Estimates from a network trained on simulations for real and hypothetical materials:

compound  space group  case  functional  result
silver molybdenum oxide (Ag₄Mo₅O₁₇)  P1̄  -  ML-DFT-r2SCAN  r2SCAN-BTE orientationally averaged lattice thermal conductivity at 300 K in the isotopically pure limit 0.79 W/m·K
potassium platinum oxide (K₃Pt₂O₄)  Cmcm  at a temperature of 300 K  ML-DFT-r2SCAN  lattice contribution to thermal conductivity in the isotopically pure limit 2.75 W/m·K
rubidium chromium hydride (Rb₃CrH₆)  Fm3̄m  at a temperature of 300 K  ML-DFT-r2SCAN  lattice contribution to thermal conductivity in the isotopically pure limit 3.23 W/m·K
Na5SbO5  C2/c  temperature: 300  ML-DFT-r2SCAN  r2SCAN-BTE orientationally averaged lattice thermal conductivity at 300 K in the isotopically pure limit 3.17 W/m·K
Pr₂O₂Se (praseodymium oxyselenide)  I4̄2m  at a temperature of 300 K  ML-DFT-r2SCAN  lattice contribution to thermal conductivity in the isotopically pure limit 9.6 W/m·K
ScAgBaSeS₂  Cmcm  at a temperature of 300 K  ML-DFT-r2SCAN  lattice contribution to thermal conductivity in the isotopically pure limit 1.72 W/m·K
sodium iron vanadium oxide (NaFeV₂O₇)  P1̄  at a temperature of 300 K  ML-r2SCAN+U  lattice contribution to thermal conductivity in the isotopically pure limit 1.81 W/m·K
Ge2SiS6  Ibam  -  ML-DFT-r2SCAN  r2SCAN-BTE orientationally averaged lattice thermal conductivity at 300 K in the isotopically pure limit 3.4 W/m·K
LaMoO4  P-1  temperature: 300  ML-DFT-r2SCAN  r2SCAN-BTE orientationally averaged lattice thermal conductivity at 300 K in the isotopically pure limit 3.22 W/m·K
BeMgSr₁₅Ge₅P₁₀  P1̄  -  ML-DFT-r2SCAN  r2SCAN-BTE orientationally averaged lattice thermal conductivity at 300 K in the isotopically pure limit 1.49 W/m·K
BeCdGe2Sb4  I-4  -  ML-DFT-r2SCAN  r2SCAN-BTE orientationally averaged lattice thermal conductivity at 300 K in the isotopically pure limit 12.1 W/m·K
beryllium rhodium iridium sulfide (BeRhIrS₄)  P2₁/m  temperature: 300  ML-DFT-r2SCAN  r2SCAN-BTE orientationally averaged lattice thermal conductivity at 300 K in the isotopically pure limit 28.3 W/m·K
Mg₂GdO₃F  Pnma  at a temperature of 300 K  ML-DFT-r2SCAN  lattice contribution to thermal conductivity in the isotopically pure limit 5.2 W/m·K
sodium palladium oxide (Na₂PdO₃)  Fddd  at a temperature of 300 K  ML-DFT-r2SCAN  lattice contribution to thermal conductivity in the isotopically pure limit 12.0 W/m·K
Cs2VTe3  Cmcm  -  ML-r2SCAN+rVV10  r2SCAN-BTE orientationally averaged lattice thermal conductivity at 300 K in the isotopically pure limit 0.50 W/m·K
Pb₂Ta₂O₇ (lead pyrotantalate)  Ima2  at a temperature of 300 K  ML-r2SCAN+rVV10  lattice contribution to thermal conductivity in the isotopically pure limit 1.53 W/m·K
LuNaSi₂O₆  Pmmm  temperature: 300  ML-DFT-r2SCAN  r2SCAN-BTE orientationally averaged lattice thermal conductivity at 300 K in the isotopically pure limit 4.1 W/m·K
Cd₅Se₄S  R3m  temperature: 300  ML-DFT-r2SCAN  r2SCAN-BTE orientationally averaged lattice thermal conductivity at 300 K in the isotopically pure limit 6.4 W/m·K
NaZnSb (sodium zinc antimonide)  Pbca  at a temperature of 300 K  ML-DFT-r2SCAN  lattice contribution to thermal conductivity in the isotopically pure limit 1.42 W/m·K
magnesium iron chromium oxide (MgFeCrO₄)  P4₁22  temperature: 300  ML-DFT-r2SCAN  r2SCAN-BTE orientationally averaged lattice thermal conductivity at 300 K in the isotopically pure limit 29.3 W/m·K
lithium lutetium oxide (Li₃LuO₃)  R3̄  at a temperature of 300 K  ML-DFT-r2SCAN  lattice contribution to thermal conductivity in the isotopically pure limit 4.8 W/m·K
K₄Te₃Se₃  R3  at a temperature of 300 K  ML-r2SCAN+rVV10  lattice contribution to thermal conductivity in the isotopically pure limit 0.55 W/m·K
silver magnesium aluminum selenide (AgMg₂AlSe₄)  I4̄2m  at a temperature of 300 K  ML-r2SCAN+rVV10  lattice contribution to thermal conductivity in the isotopically pure limit 2.52 W/m·K
zinc scandium holmium oxide (Zn₃ScHoO₆)  R3m  at a temperature of 300 K  ML-DFT-r2SCAN  lattice contribution to thermal conductivity in the isotopically pure limit 15.1 W/m·K